Estimates from a network trained on simulations for possibly hypothetical materials:

## monoclinic CaGeAsP(010) in Cc
ML-DFT (r2SCAN) results
ionization potential: 4.52 eV

## hexagonal Nd$_2$ScIn$_3$O$_9$(11-20) in P6$_3$cm
ML-r2SCAN+rVV10 results
remark: 4f levels left out
ionization potential: 5.95 eV

## KTi2RhO6 in P-1, (-113) surface
ML-DFT (r2SCAN) results
ionization potential: 4.71 eV

## CuRhS2 in P21/m, (012) surface
ML-DFT (r2SCAN) results
ionization potential: 5.52 eV

## triclinic Rb$_3$EuB$_2$F$_{12}$(1-10) in P1
ML-r2SCAN+rVV10 results
ionization potential: 7.33 eV

## monoclinic Cs$_{16}$W$_7$O$_{29}$(100) in Pm
ML-DFT (r2SCAN) results
ionization potential: 4.01 eV

## orthorhombic Rb$_2$HfO$_3$(110) in Cmcm
ML-DFT (r2SCAN) results
ionization potential: 3.36 eV

## orthorhombic ordered CuGe$_{0.5}$Si$_{0.5}$O$_3$(001) in Pmmn
ML-DFT (r2SCAN) results
ionization potential: 7.08 eV

## GeTeS in I212121, (110) surface
ML-r2SCAN+rVV10 results
ionization potential: 5.58 eV

## triclinic Y$_3$Ni$_{10}$BC$_2$O$_{20}$(001) in P-1
ML-r2SCAN+U results
ionization potential: 5.22 eV

## tetragonal Bi$_8$TiF$_6$(101) in P4/nmm
ML-DFT (r2SCAN) results
ionization potential: 4.61 eV

## rhombohedral KCa$_2$AtO$_6$(10-10) in R3
ML-r2SCAN+U+rVV10 results
ionization potential: 4.87 eV

## Sr2ZnS3 in Pnma, (010) surface
ML-DFT (r2SCAN) results
ionization potential: 4.06 eV

## tetragonal Mg$_2$SnS$_4$(103) in I-42m
ML-DFT (r2SCAN) results
ionization potential: 6.51 eV

## orthorhombic Cu$_2$MoO$_4$(011) in Fddd
ML-r2SCAN+U results
ionization potential: 5.71 eV

## monoclinic Mg$_4$BaO$_5$(011) in C2/m
ML-r2SCAN+rVV10 results
ionization potential: 3.92 eV